Read every value below as a machine-learned estimate of what the stated method would give, not as a calculation or measurement. Some random noise has been added.

Checked the ML-estimated HSE06 pair binding energy (energy of the isolated neutral defects minus that of the neutral pair) for the Sb_Zr substitutional defect with one vanadium atom in place of a host Zr atom as its nearest neighbour in ZrO2 (P21/c) and got 0.9 eV.
The defect binding energy (pair and separate parts all uncharged, positive means bound) obtained with ML-estimated HSE06 for a vacancy on the Ca sublattice immediately neighbouring the Sc_i defect in fluorite CaF2 is about 12.0 eV.
For the Cr_Ge substitutional defect and substitutional Se on the Si site side by side in SiGe, ordered as zinc blende (the real alloy is random), the ML-estimated HSE06 pair stabilization energy (energy saved by combining two neutral defects into a neutral complex) is 2.12 eV.
The predicted defect-defect binding energy for a single Nb interstitial next to one Si atom in place of a host Sb atom in zinc-blende GaSb (remark: all defects neutral), using ML-estimated HSE06, is about 0.62 eV.
The value we adopt for the ML-estimated r2SCAN+rVV10 relaxed separation energy per unit area of the Sn(100)/tugarinovite-type MoO2(100) junction incorporating Cl at 3/4 monolayer coverage (remark: this method has passed no lab check, and failed one on pairs that react) is 1.22 J/m2.
The ML-estimated HSE06 number for the binding energy of cubic BN with an interstitial Mo atom sitting right next to O at an interstitial site (remark: all defects neutral) is 4.8 eV.
The ML-estimated HSE06 value of the binding energy (cost of moving the two defects far apart, all species neutral) for one N atom in an interstitial position and Sc at an interstitial site side by side in orthorhombic Si2N2O is 4.8 eV.
Result for the 1NN complex of interstitial Ag with Ru at a site normally held by Ge in rutile GeO2, ML-estimated HSE06 level, association energy (energy released on pairing, with all species neutral): 3.1 eV.
For the work of separation of Ag(111) in contact with ZrN(001) (rock salt structure) across an interface containing 1.4e15 N atoms per square centimetre (remark: not checked against measurements), ML-estimated r2SCAN yields 0.15 J/m2.
The value we adopt for the ML-estimated HSE06 neutral-pair binding energy of the 1NN complex of one Cr atom in an interstitial position with Bi on the P sublattice in zinc-blende InP is about 0.4 eV.
When Se on the N sublattice as a nearest neighbour of C occupying one N site in GaN (P63mc) is treated with ML-estimated HSE06, the pair binding strength (energy by which the neutral pair lies below its separate neutral constituents) is 3.13 eV.
As for a film of Ba(110) on rock salt-type TiN(110) with 3.0 C atoms per square nanometre at the interface (remark: this method has passed no lab check, and failed one on pairs that react), the relaxed work of adhesion with ML-estimated r2SCAN+rVV10 comes out at 2.3 J/m2.
In the case of a dopant-vacancy complex of composition B3V in silicon after capturing Ta at an interstitial site, the neutral-interstitial binding energy from ML-estimated HSE06 is about 4.54 eV.
